Estimated by a model fitted to DFT

| Crystal | Space group | Case | Theory | Migration barrier [eV] |
|---|---|---|---|---|
| tetragonal ZrO2 | P42/nmc, #137 | diffusion of interstitial germanium, charge state 0 | estimated HSE | 1.27 |
| wurtzite GaN | P63mc, #186 | diffusion of gallium-site copper via gallium vacancies, charge state -5 | ML-predicted r²SCAN | 2.01 |
| 4H-SiC | P63mc, #186 | diffusion of carbon-site tungsten via carbon vacancies, charge state 0 | estimated HSE | 4.5 |
| θ-Al2O3 | C2/m, #12 | diffusion of interstitial nitrogen, charge state +1 | surrogate r²SCAN | 1.54 |
| orthorhombic Si2N2O | Cmc21, #36 | diffusion of interstitial manganese, charge state +2 | ML-estimated r²SCAN | 0.42 |
| hexagonal La2O3 | P-3m1, #164 | diffusion of oxygen-site chlorine via oxygen vacancies, charge state +1 | surrogate HSE | 2.66 |
| diamond-cubic Si | Fd-3m, #227 | diffusion of interstitial nickel, charge state +1 | ML-predicted r²SCAN | 0.19 |
| zinc-blende ZnSe | F-43m, #216 | diffusion of interstitial bromine, charge state +1 | ML-estimated r²SCAN | 0.68 |
| zinc-blende ZnTe | F-43m, #216 | diffusion of interstitial platinum, charge state +2 | ML-HSE | 0.83 |
| zircon-type HfSiO4 | I41/amd, #141 | diffusion of interstitial vanadium, charge state +3 | ML-predicted HSE | 0.87 |
| rutile GeO2 | P42/mnm, #136 | diffusion of interstitial manganese, charge state +2 | ML-estimated r²SCAN | 0.44 |
| zinc-blende CdTe | F-43m, #216 | diffusion of cadmium-site hafnium via cadmium vacancies, charge state 0 | estimated r²SCAN | 1.4 |
| β-Si3N4 | P63/m, #176 | diffusion of interstitial selenium, charge state 0 | ML-estimated HSE | 0.34 |
| GaAs | F-43m | Ba migration by the vacancy mechanism, zinc-blende, on Ga's site, paired with a vacancy of Ga, charge -4 | ML-HSE | 2.47 |
| wurtzite ZnO | P63mc, #186 | diffusion of interstitial indium, charge state +3 | ML-HSE | 1.04 |
| monoclinic HfO2 | P21/c, #14 | diffusion of interstitial titanium, charge state 0 | estimated r²SCAN | 2.54 |
| zinc-blende InP | F-43m, #216 | diffusion of interstitial vanadium, charge state +3 | ML-estimated r²SCAN | 1.43 |
| rhombohedral LaAlO3 | R-3c, #167 | diffusion of interstitial nitrogen, charge state -1 | surrogate HSE | 1.52 |
| zinc-blende AlAs | F-43m, #216 | diffusion of interstitial gallium, charge state +3 | surrogate r²SCAN | 1.24 |
| α-quartz SiO2 | P3221, #154 | diffusion of interstitial copper, charge state -1 | ML-estimated HSE | 0.2 |
| SiGe | F-43m | B migration by the interstitial mechanism, ordered zinc-blende, charge 0 | ML-HSE | 0.81 |
| wurtzite BeO | P63mc, #186 | diffusion of interstitial arsenic, charge state +5 | estimated r²SCAN | 3.47 |
| TiO2 | I41/amd | Lu migration by the vacancy mechanism, anatase, on Ti's site, paired with a vacancy of Ti, charge -5 | ML-predicted HSE | 2.46 |
| diamond-cubic C | Fd-3m, #227 | diffusion of carbon-site fluorine via carbon vacancies, charge state -1 | estimated r²SCAN | 5.44 |
| bulk 2H-WS2 | P63/mmc, #194 | diffusion of interstitial beryllium, charge state +2 | estimated r²SCAN | 0.66 |
| bulk 2H-MoS2 | P63/mmc, #194 | diffusion of interstitial chlorine, charge state +1 | estimated r²SCAN | 0.75 |
| tetragonal SnO | P4/nmm, #129 | diffusion of interstitial platinum, charge state 0 | ML-predicted r²SCAN | 0.87 |
| zircon-type ZrSiO4 | I41/amd, #141 | diffusion of interstitial palladium, charge state 0 | surrogate HSE | 0.09 |
| rhombohedral YOF | R-3m, #166 | diffusion of interstitial gold, charge state +1 | ML-r²SCAN | 1.39 |
| WSe2 | P63/mmc | Be migration by the interstitial mechanism, bulk 2H, charge +2 | ML-predicted HSE | 0.84 |
| rutile SnO2 | P42/mnm, #136 | diffusion of interstitial potassium, charge state +1 | ML-r²SCAN | 0.37 |
| GaP | F-43m | F migration by the interstitial mechanism, zinc-blende, charge +1 | estimated HSE | 1.96 |